According to ML-r²SCAN+rVV10, a-Si-Ca-O-N (cation ratio Si:Ca = 56:44, N/(N+O) = 0.63) (remark: a learned potential made the glass) has a tensile modulus of 121 GPa.